These calculated values have been blurred a little, so none is exact

{"formula": "rhombohedral lanthanum aluminate", "sg": "R-3c, no. 167", "case": "Sr_{La}-F_{O} associate", "xc": "approximate HSE06", "binding energy (F_{O}^{•} + Sr_{La}^{×} ⇌ (F_{O}-Sr_{La})^{•}, isolated defects minus complex) [eV]": 0.13}
{"formula": "wurtzite GaN", "sg": "P63mc", "case": "Mg on Ga's site next to Mg on Ga's site", "xc": "approximate HSE06", "binding energy (Mg_{Ga}′ + Mg_{Ga}^{×} ⇌ (Mg_{Ga}-Mg_{Ga})′, isolated defects minus complex) [eV]": 0.17}
{"formula": "cubic yttrium oxide", "sg": "Ia-3, no. 206", "case": "F_{O}-F_{O} associate", "xc": "approximate HSE06", "binding energy (neutral pair from neutral constituents, isolated defects minus complex) [eV]": 0.42}
{"formula": "monoclinic hafnium oxide", "case": "Li_{i}-S_{O} associate", "xc": "approximate HSE06", "remark": "a level of S_O–Li_i may be missing", "binding energy (S_{O}^{×} + Li_{i}^{•} ⇌ (S_{O}-Li_{i})^{•}, isolated defects minus complex) [eV]": -0.08}
{"formula": "bixbyite indium oxide", "sg": "Ia-3, no. 206", "case": "Sn_{In}-N_{O} associate", "xc": "approximate HSE06", "remark": "N_O–Sn_In(+5) has rearranged away from the named sites; the host may rearrange around N_O–Sn_In(+5); N_O–Sn_In(+5) may not be converged", "binding energy (N_{O}^{••••} + Sn_{In}^{•} ⇌ (N_{O}-Sn_{In})^{•••••}, isolated defects minus complex) [eV]": -1.76}
{"formula": "4H-SiC", "sg": "P63mc", "case": "Ge on Si's site next to Mg on Si's site", "xc": "approximate HSE06", "binding energy (Ge_{Si}^{×} + Mg_{Si}′′ ⇌ (Ge_{Si}-Mg_{Si})′′, isolated defects minus complex) [eV]": 0.12}
{"formula": "wurtzite aluminum nitride", "case": "Sc_{Al}-S_{N} associate", "xc": "approximate HSE06", "binding energy (S_{N}^{×} + Sc_{Al}^{×} ⇌ (S_{N}-Sc_{Al})^{×}, isolated defects minus complex) [eV]": 0.05}
{"formula": "InGaZnO4", "sg": "P2/m", "case": "Sn on Ga's site next to W on In's site, an ordered alloy", "xc": "approximate HSE06", "remark": "Sn_Ga–W_In(+2) can rearrange into a lower defect", "binding energy (Fermi level at the conduction band minimum, isolated defects minus complex) [eV]": -0.26}
{"formula": "monoclinic gallium oxide", "case": "Li_{Ga}-F_{O} associate", "xc": "approximate HSE06", "binding energy (Fermi level at the host's own trapped hole's level, isolated defects minus complex) [eV]": 0.16}
{"formula": "zinc telluride", "sg": "F-43m, no. 216", "case": "V_{Te}-P_{Te} associate", "xc": "approximate HSE06", "remark": "P_Te–v_Te can rearrange into a lower defect; v_Te can rearrange into a lower defect", "binding energy (Fermi level at the valence band maximum, isolated defects minus complex) [eV]": 0.72}
{"formula": "molybdenite (molybdenum disulfide)", "sg": "P6_3/mmc, no. 194", "case": "V_{S}-P_{S} associate", "xc": "approximate HSE06", "remark": "P_S–v_S(-2) has its parts in two layers", "binding energy (P_{S}′ + V_{S}′ ⇌ (P_{S}-V_{S})′′, isolated defects minus complex) [eV]": 0.22}
{"formula": "α-quartz silica", "case": "Zr_{Si}-Hf_{Si} associate", "xc": "approximate HSE06", "binding energy (Hf_{Si}^{×} + Zr_{Si}′ ⇌ (Hf_{Si}-Zr_{Si})′, isolated defects minus complex) [eV]": 0.48}
{"formula": "m-zirconia", "case": "H_{i}-H_{i} associate", "xc": "approximate HSE06", "binding energy (H_{i}^{•} + H_{i}^{•} ⇌ (H_{i}-H_{i})^{••}, isolated defects minus complex) [eV]": -0.21}
{"formula": "h-BN", "sg": "P63/mmc", "case": "C on B's site next to interstitial H", "xc": "approximate HSE06", "binding energy (Fermi level at the conduction band minimum, isolated defects minus complex) [eV]": 0.6}
{"formula": "tetragonal strontium titanate", "case": "Na_{Sr}-Mg_{Ti} associate", "xc": "approximate HSE06", "remark": "sensitive to the host's soft mode; the perfect host can distort, which the reference lacks", "binding energy (Fermi level in the middle of the gap, isolated defects minus complex) [eV]": -0.26}
{"formula": "quartz-type germanium dioxide", "case": "P_{Ge}-P_{Ge} associate", "xc": "approximate HSE06", "binding energy (Fermi level in the middle of the gap, isolated defects minus complex) [eV]": -0.81}
{"formula": "diamond cubic silicon", "sg": "Fd-3m, no. 227", "case": "Ni_{i}-P_{Si} associate", "xc": "approximate HSE06", "binding energy (neutral pair from neutral constituents, isolated defects minus complex) [eV]": -0.14}
{"formula": "α-alumina", "sg": "R-3c, no. 167", "case": "O_{i}-O_{i} associate", "xc": "approximate HSE06", "remark": "the host may rearrange around O_i(+2)", "binding energy (Fermi level at the valence band maximum, isolated defects minus complex) [eV]": -0.02}
{"formula": "hexagonal La2O3", "sg": "P-3m1", "case": "Sr on La's site next to Zr on La's site", "xc": "approximate HSE06", "binding energy (Sr_{La}′ + Zr_{La}′ ⇌ (Sr_{La}-Zr_{La})′′, isolated defects minus complex) [eV]": -0.12}
{"formula": "Si2N2O", "sg": "Cmc21", "case": "B on Si's site next to C on N's site", "xc": "approximate HSE06", "remark": "B_Si–C_N can rearrange into a lower defect", "binding energy (B_{Si}′ + C_{N}′ ⇌ (B_{Si}-C_{N})′′, isolated defects minus complex) [eV]": -1.25}
{"formula": "zinc-blende gallium arsenide", "sg": "F-43m, no. 216", "case": "Si_{Ga}-Se_{As} associate", "xc": "approximate HSE06", "binding energy (neutral pair from neutral constituents, isolated defects minus complex) [eV]": 0.25}
{"formula": "cubic gallium phosphide", "case": "Zn_{Ga}-S_{P} associate", "xc": "approximate HSE06", "binding energy (S_{P}^{•} + Zn_{Ga}′ ⇌ (S_{P}-Zn_{Ga})^{×}, isolated defects minus complex) [eV]": 0.71}
{"formula": "sphalerite-type cadmium telluride", "case": "P_{Te}-Ag_{Cd} associate", "xc": "approximate HSE06", "remark": "the host may rearrange around P_Te(+1)", "binding energy (Fermi level at the valence band maximum, isolated defects minus complex) [eV]": 0.73}
{"formula": "carbon", "sg": "Fd-3m, no. 227", "case": "H_{i}-Sn_{C} associate", "xc": "approximate HSE06", "binding energy (neutral pair from neutral constituents, isolated defects minus complex) [eV]": -0.53}
{"formula": "HZO", "sg": "Pc, no. 7", "case": "Sr_{Hf}-F_{O} associate, long-range-ordered alloy", "xc": "approximate HSE06", "remark": "the host may rearrange around F_O–Sr_Hf(+2); the host may rearrange around Sr_Hf(+1)", "binding energy (F_{O}^{•} + Sr_{Hf}^{•} ⇌ (F_{O}-Sr_{Hf})^{••}, isolated defects minus complex) [eV]": 0.25}
{"formula": "cubic Sc2O3", "sg": "Ia-3", "case": "Si on Sc's site next to Zr on Sc's site", "xc": "approximate HSE06", "binding energy (Si_{Sc}^{•} + Zr_{Sc}^{•} ⇌ (Si_{Sc}-Zr_{Sc})^{••}, isolated defects minus complex) [eV]": -0.17}
{"formula": "B4 zinc oxide", "case": "Si_{Zn}-Ag_{Zn} associate", "xc": "approximate HSE06", "binding energy (Ag_{Zn}′ + Si_{Zn}^{••} ⇌ (Ag_{Zn}-Si_{Zn})^{•}, isolated defects minus complex) [eV]": 1.08}
{"formula": "2H-WS2", "sg": "P63/mmc", "case": "Cl on S's site next to a vacancy of S", "xc": "approximate HSE06", "binding energy (Cl_{S}^{•} + V_{S}^{×} ⇌ (Cl_{S}-V_{S})^{•}, isolated defects minus complex) [eV]": 0.23}
{"formula": "zinc-blende ZnSe", "case": "V_{Zn}-N_{Se} associate", "xc": "approximate HSE06", "remark": "the host may rearrange around N_Se–v_Zn(0); N_Se–v_Zn can rearrange into a lower defect", "binding energy (neutral pair from neutral constituents, isolated defects minus complex) [eV]": 0.73}
{"formula": "cubic zinc sulfide", "case": "V_{Zn}-V_{Zn} associate", "xc": "approximate HSE06", "remark": "v_Zn–v_Zn(0) can rearrange into a lower defect; v_Zn–v_Zn can rearrange into a lower defect", "binding energy (neutral pair from neutral constituents, isolated defects minus complex) [eV]": 1.37}
{"formula": "alpha-SnO", "sg": "P4/nmm", "case": "F on O's site next to interstitial H", "xc": "approximate HSE06", "binding energy (F_{O}^{•} + H_{i}^{•} ⇌ (F_{O}-H_{i})^{••}, isolated defects minus complex) [eV]": -0.27}
{"formula": "anatase (titanium dioxide)", "case": "Y_{Ti}-Al_{Ti} associate", "xc": "approximate HSE06", "binding energy (Fermi level at the conduction band minimum, isolated defects minus complex) [eV]": 0.04}